Surrogate-model predictions

[ML-predicted r2SCAN+rVV10] Pm-3m TmMg(100)/Fm-3m TbAs(100) junction: ideal work of separation (W_sep) = 2.15 J/m²
[ML-predicted r2SCAN+rVV10] Cmmm Ta5B6(010)/Pa-3 MgSe2(100) junction (remark: this method failed a lab check: work of separation): ideal work of separation (W_sep) = 1.38 J/m²
[ML-predicted r2SCAN+rVV10] Fm-3m NbN(100)/I4/mmm OsAl2(001) junction (remark: this method failed a lab check: work of separation): ideal work of separation (W_sep) = 3.78 J/m²
[ML-predicted r2SCAN+rVV10] Ibam SiSe2(010)/F-43m TiNiSn(110) junction: ideal work of separation (W_sep) = 1.12 J/m²
[ML-predicted r2SCAN+rVV10] P42/mnm IrO2(101)/Pmc21 AlInN2(110) [wurtzite (10-10)] junction (remark: this method failed a lab check: work of separation): ideal work of separation (W_sep) = 1.7 J/m²
[ML-predicted r2SCAN+rVV10] R-3c Ti2O3(01-12)/P-421c Pd4Se(001) junction: ideal work of separation (W_sep) = 2.54 J/m²
[ML-predicted r2SCAN+rVV10] Pm-3m RuAl(110)/F-43m BeS(110) junction (remark: this method failed a lab check: work of separation): ideal work of separation (W_sep) = 1.49 J/m²
[ML-predicted r2SCAN+rVV10] Fd-3m Bi2Ru2O7(100)/Fm-3m Ag(111) junction: ideal work of separation (W_sep) = 1.14 J/m²